Machine-learning estimates, not calculations

Compound  Symmetry  Case  Functional  Migration barrier [eV]
monoclinic HfO₂  #14  interstitial Ru diffusion, monoclinic, q=+2  estimated r2SCAN meta-GGA  3.8